Read every value below as a machine-learned estimate of what the stated method would give, not as a calculation or measurement. Some random noise has been added.

For a system consisting of the defect in diamond cubic Si (Fd-3m) made by adding a single aluminum interstitial to the vacancy-centred Be3V cluster, the ML-estimated HSE06 attachment energy (one extra neutral interstitial joining a neutral cluster, positive if bound) is 3.89 eV.
With the ML-estimated r²SCAN functional, the segregation energy for substitutional indium on the Si site at the buried interface of Nb₃Ge-covered Si(001) (remark: an idealized interface) works out to -0.9 eV.
Property: work of separation (relaxed separated slabs minus the joined interface, per unit area, with the impurity on its preferred side); system: the Os(0001)/Al₂O₃(0001) (corundum type) stack with boron at 0.15 monolayer coverage between the layers (remark: this method failed a lab check: a work of adhesion's change between two substrates); ML-estimated r2SCAN+rVV10 value: 2.0 J/m^2.
Here the binding energy (neutral pair from neutral constituents, positive = bound) for nickel incorporated on the indium sublattice next to the scandium interstitial in CuAu-I ordered InGaAs₂ (long-range-ordered alloy) is given by ML-estimated HSE06 as about 1.4 eV.
In ML-estimated HSE06, the pair binding energy for neutral pair from neutral constituents (positive means attraction) associated with Pt_Ge–Pt_Ge in diamond-cubic germanium is 0.1 eV.
For Rh(001) in contact with HfO₂(100) (polar orthorhombic hafnia type) across an interface containing magnesium at a dose of 6.9e14 cm^-2 (remark: not checked against measurements), the ML-estimated r²SCAN separation energy per unit area (after relaxation, impurity kept on the side that minimizes the energy) is 0.9 J/m^2.
